Surrogate-model predictions

When Pd(001) in contact with MoB2(10−14) (rhombohedral MoB2 structure) is calculated with ML-estimated r²SCAN+rVV10 (remark: this method has passed no lab check, and failed one on pairs that react), the work of separation is 3.97 J/m².